crystal	space group	system	theory	result
SnGa₅CoLa(103) surface	P4/mmm, tetragonal	-	ML-RPBE	DFT (RPBE) adsorption energy for H* -0.13 eV
WCe₄C₄(121) surface	I4/m, tetragonal	-	ML-RPBE	DFT (RPBE) adsorption energy for N* -1.85 eV
NiTe2	Fm-3m	(111) surface	an ML model of the study of adsorption in HSE06+D4 (starting from r²SCAN's structures)	HSE06-D4 Ead of H 0.22 eV
Ti₄InN₃(11-21) surface	P6₃/mmc, hexagonal	-	ML-RPBE	E_ads of CO (RPBE) -1.78 eV
Ti₃ZrN(010) surface	Pmn2₁, orthorhombic	-	ML-RPBE	DFT (RPBE) adsorption energy for H* -0.99 eV
YPtC2	Amm2	(010) surface	ML-RPBE	E_ads of CH₃ (RPBE) 0.06 eV
IrAl	Pm-3m	(110) surface	ML-RPBE	DFT (RPBE) adsorption energy for O* 0.10 eV
RhMg₂Zr₂(001) surface	I4/mmm, tetragonal	-	ML-RPBE	DFT (RPBE) adsorption energy for N* -1.20 eV
Cu₃P(10-10) surface	P6₃/mmc, hexagonal	-	ML-RPBE	DFT (RPBE) adsorption energy for H* -0.05 eV
NbSi₂(311) surface	Fddd, orthorhombic	-	ML-RPBE	DFT (RPBE) adsorption energy for H* -0.04 eV
Cr₄W₂V₃(0001) surface	P-3m1, trigonal	-	ML-r2SCAN meta-GGA	nitrogen adsorption energy calculated with the r²SCAN functional -2.55 eV
Au₂RhPd₅Y₄(011) surface	Pbam, orthorhombic	-	ML-RPBE	DFT (RPBE) adsorption energy for H* -0.57 eV
GaVHfN(11-20) surface	P-3m1, trigonal	-	ML-r2SCAN meta-GGA	fluorine adsorption energy calculated with the r²SCAN functional -2.51 eV
Au₁₀Ag₂Ca₂₁Pd₃(113) surface	C2/m, monoclinic	-	ML-RPBE	E_ads of OH (RPBE) -1.93 eV
Na₅SiAs₃(100) surface	P2₁/c, monoclinic	-	ML-RPBE	DFT (RPBE) adsorption energy for H* 0.72 eV
FeMnAs₂(011) surface	Pmc2₁, orthorhombic	-	ML-RPBE	DFT (RPBE) adsorption energy for N* 0.61 eV
CrN(112) surface	Immm, orthorhombic	-	an ML model of the study of adsorption in HSE06 (starting from r²SCAN's structures)	hybrid-DFT (HSE06) adsorption energy for *H -0.96 eV
Ca₂SrGeS₄(11-2) surface	Cm, monoclinic	-	ML-r2SCAN meta-GGA	OOH adsorption energy (r2SCAN) 3.08 eV
SCu3	P4/mmm	(117) surface	ML-r2SCAN meta-GGA	fluorine adsorption energy calculated with the r²SCAN functional 0.09 eV
Ba8Ca21La3Pt8	Cmmm	(311) surface	ML-RPBE	DFT (RPBE) adsorption energy for H* -0.65 eV
Co₁₄Zn₃VMn₂Ca₄(111) surface	Fmmm, orthorhombic	-	ML-RPBE	DFT (RPBE) adsorption energy for H* -0.59 eV
GeTe₂O₆(010) surface	P2₁/c, monoclinic	-	an ML model of the study of adsorption in HSE06+D4 (starting from r²SCAN's structures)	ΔE_ads(NH₃) at the HSE06-D4 level -1.36 eV
BiIn₂Mg₉(001) surface	P4/mmm, tetragonal	-	ML-RPBE	DFT (RPBE) adsorption energy for H* -0.02 eV
AlZr₂N MAX phase(10-10) surface	-	-	an ML model of the study of adsorption in HSE06+D4 (starting from r²SCAN's structures)	HSE06-D4 Ead of H -1.06 eV
ScSbSe₃(110) surface	C2/c, monoclinic	-	ML-RPBE	DFT (RPBE) adsorption energy for O* 0.83 eV
In31SnSb32Au	P-43m	(110) surface	ML-RPBE	DFT (RPBE) adsorption energy for S* -0.16 eV
Mg₃Nb₂(110) surface	Immm, orthorhombic	-	ML-RPBE	DFT (RPBE) adsorption energy for S* -2.66 eV
Na₄Mn₂In₃Si₆Pt₉(011) surface	P2₁/m, monoclinic	-	ML-RPBE	DFT (RPBE) adsorption energy for H* -0.28 eV
Hg₂Mn(100) surface	P4/mmm, tetragonal	-	ML-RPBE	DFT (RPBE) adsorption energy for O* 0.24 eV
ZnGeMoO6	P-421m	(001) surface	an ML model of the study of adsorption in HSE06+D4 (starting from r²SCAN's structures)	HSE06-D4 Ead of S 1.21 eV
Ir₆ZrSc₅(111) surface	Ama2, orthorhombic	-	ML-RPBE	E_ads of CO (RPBE) -2.00 eV
MgNiU(30-32) surface	P-62m, hexagonal	-	ML-r2SCAN meta-GGA	hydrogen adsorption energy calculated with the r²SCAN functional -0.78 eV